Task: estimate the ML-r2SCAN result for tetragonal CaP<sub>2</sub> (P4<sub>3</sub>2<sub>1</sub>2) (at 300 K).
Answer: lattice thermal conductivity along the c axis 2.25 W m-1 K-1

Q: What does ML-r2SCAN+U give for triclinic La<sub>4</sub>NiCo<sub>3</sub>O<sub>12</sub> (P-1) (at 300 K)?
A: The lattice thermal conductivity along the c axis is 3.7 W m-1 K-1.

Task: estimate the ML-r2SCAN result for monoclinic Pb<sub>3</sub>BiAuSeS<sub>4</sub> (Cm) (at 300 K).
Answer: lattice thermal conductivity along the c axis 0.62 W m-1 K-1

Q: What does ML-r2SCAN give for tetragonal YZnAsO (P4/nmm) (at 300 K)?
A: The lattice thermal conductivity along the c axis is 2.88 W m-1 K-1.